Learned estimates of DFT results for possibly hypothetical materials (not simulated directly).

Calculations on a film of Ag2F(01-11) on InGaAs2(112) [zincblende (110)] with ML-r2SCAN+rVV10 with HSE06 band edges (remark: this method failed a lab check) yield an electron injection barrier of 0.2 eV.

Calculations on single-layer arsenene/NiAl(110) with ML-r2SCAN+rVV10 with HSE06 band edges (remark: this method failed a lab check) yield an electron injection barrier of 0.7 eV.

Calculations on Na3LiMo2F12 (P42/mnm) with ML-r2SCAN+U yield a hole effective mass of 18 m0.

With ML-r2SCAN+rVV10 with HSE06 band edges, we obtain for a film of Al(111) on cubic C(111) (remark: this method failed a lab check) an electron injection barrier of 4.2 eV.

With ML-DFT-r2SCAN, we obtain for the (111) surface of Ce3Si5 (Cmcm) a vacuum work function of 3.4 eV.

With ML-r2SCAN+rVV10, we obtain for BaF2(110) (fluorite structure) covered by TiN(001) (remark: this method failed a lab check) a work of separation W_sep of 0.6 J m-2.

Calculations on Ra2PtIrO6 (C2/m) with ML-DFT-r2SCAN yield a predicted band gap Eg of 0.4 eV.

With ML-DFT-r2SCAN, we obtain for the (22-1) surface of NiPd2Se4 (C2/m) a vacuum work function of 5.3 eV.